AgLaO3 (Pbcm) | ML-DFT-r2SCAN (remark: without LO-TO splitting) | ω_max(Γ) 637 1/cm
Nb2SnZnO8 (P2) | ML-DFT-r2SCAN (remark: without LO-TO splitting) | ω_max(Γ) 833 1/cm
K2PrEuCr4O16 (C2/m) | ML-DFT-r2SCAN (remark: without LO-TO splitting) | ω_max(Γ) 1012 1/cm
MoFe2Ca3O9 (C2/c) | ML-r²SCAN+U (remark: without LO-TO splitting) | ω_max(Γ) 825 1/cm
La4TeSO4 (C2/m) | ML-DFT-HSE06 (remark: without LO-TO splitting) | ω_max(Γ) 498 1/cm
PdBaNaH3 (I4mm) | ML-DFT-r2SCAN (remark: without LO-TO splitting) | ω_max(Γ) 1601 1/cm
LiAgBi2S4 (P2/m) | ML-DFT-r2SCAN (remark: without LO-TO splitting) | ω_max(Γ) 273 1/cm
Cu6V4Ti3Cs6Se30 (P-1) | ML-DFT-r2SCAN (remark: without LO-TO splitting) | ω_max(Γ) 390 1/cm